Approximate values from a learned model for materials that may not exist:

ML-r²SCAN run on orthorhombic intermetallic Hf8PdPt8Au3 in #48 finished: electrical resistivity at 300 K = 32 uOhm cm
ML-r²SCAN run on orthorhombic Li3GaGeO5 in #33 finished: estimated band gap E_g = 4.2 eV
ML-r²SCAN run on monoclinic tantalum tin telluride (Ta2SnTe) in #12 finished: plasma frequency = 2.5 eV
ML-r²SCAN+rVV10 with HSE06 band edges run on 1L-GeSe in contact with hafnium (0001) (remark: this method failed a lab check) finished: n-type Schottky barrier height = 1.1 eV
ML-r²SCAN+rVV10 with HSE06 band edges run on Zr5Si3 (10-10)/InGaN2 (100) [wurtzite (11-20)] (remark: this method failed a lab check) finished: n-type Schottky barrier height = -0.1 eV
ML-HSE run on Cs4Ag2BiSb in Amm2 finished: high-frequency relative permittivity = 6.5
ML-r²SCAN run on cubic hafnium nitride (Hf32N31) in #221, (100) slab finished: DFT-r2SCAN NH3 adsorption energy = -1.0 eV
ML-GGA-PBEsol run on orthorhombic calcium manganese titanium nitride (CaMnTiN3) in #62 finished: electrical resistivity at 300 K = 95 uOhm cm
ML-r²SCAN+U+rVV10 run on trigonal nickel manganese oxide (NiMn2O8) in #147 finished: m_e* = 3 mₑ
ML-r²SCAN run on La17Sn6VO36 in P1 finished: B_0 = 83 GPa
ML-r²SCAN+rVV10 with HSE06 band edges run on magnesium oxide (110) with a cobalt (0001) overlayer finished: n-type Schottky barrier height = 3.0 eV
ML-r²SCAN run on tetragonal intermetallic Y3MgWRh4 in #119 finished: shear modulus of elasticity = 42 GPa
ML-HSE run on monoclinic Ba4MgZnIr2O12 in #8 finished: estimated band gap E_g = 1.7 eV
ML-r²SCAN run on tetragonal NaRh2B2S(110) surface in #139 finished: workfunction = 4.1 eV
ML-r²SCAN run on amorphous Ni70Ti18Mo12 (remark: a learned potential made the glass) finished: gravimetric density = 8.4 g/cm³
ML-r²SCAN run on hexagonal Ni6GeSiB in #174 finished: shear modulus of elasticity = 74 GPa
ML-r²SCAN+rVV10 run on hafnium silicate (101)/magnesium selenide (100) (remark: this method failed a lab check) finished: work of separation = 0.9 J m⁻²
ML-r²SCAN+rVV10 run on triclinic C17H16O2 in #2 finished: effective mass (holes) = 9 mₑ
ML-r²SCAN run on amorphous W82La18 oxynitride with 38% N (remark: a learned potential made the glass) finished: static dielectric constant ε_0 = 18
ML-r²SCAN+rVV10 run on monolayer ZrSe3 on NbC(100) finished: ideal work of separation (unrelaxed) = 1.2 J m⁻²
ML-r²SCAN+rVV10 run on Ti6O (10-10)/IGZO (11-20) (remark: this method failed a lab check) finished: work of separation = 3.9 J m⁻²
ML-r²SCAN+U run on orthorhombic europium hafnium oxide (Eu5Hf2O12) in #66 finished: estimated band gap E_g = 0.0 eV
ML-r²SCAN+rVV10 with HSE06 band edges run on I41/amd TiO2(101) on Cccm SrGa2Te4(010) finished: band offset VBM(film) − VBM(substrate) = -3.4 eV
ML-r²SCAN run on tetragonal lanthanum platinum aluminum silicide (LaPt2Al4Si) in #129 finished: plasma frequency = 4.5 eV